# Surrogate-model predictions for real and hypothetical materials

When Fe1 In1 Sn2 (space group P-3m1) is calculated with ML-r²SCAN, the plasma energy is 4.48 eV.
When Al2 Ni5 Zr1 (space group I4/mmm) is calculated with ML-PBEsol, the K_0 is 184 GPa.
We ran ML-HSE06 on Ba2 Co1 O12 Sb6(01-12) (space group R-3) (from the bulk band edges) and found that its ionisation energy is 5.39 eV.
When the a-Al2O3–HfPt interface, interfacial oxygen 4.5 nm⁻² is calculated with ML-r²SCAN (remark: a learned potential made the glass), the work of separation W_sep without relaxation is 3.54 J/m2.
We ran ML-DD-RSH-CAM on the B_S defect in Ag1 Ga1 Mg2 S4 (space group I-42m) (remark: further charges may be stable) and found that its trap level E_t − E_v (0/-1) is 2.43 eV.
We ran ML-r²SCAN on Ni16 Pd1 Y2 (space group R3m) and found that its formation energy from the elements is -0.16 eV/atom.
When the F_Se defect in As4 Cd1 Ga4 Se1 (space group R3m) (under the most favorable growth conditions for the defect) is calculated with ML-r2SCAN with HSE06 band edges (remark: further charges may be stable), the ΔH_f (E_F = E_VBM + E_g/2) is 0.73 eV.
When H3 K2 Mg9 Rh12 Tl4(001) (space group I4/mmm) is calculated with ML-r²SCAN, the electron work function is 2.12 eV.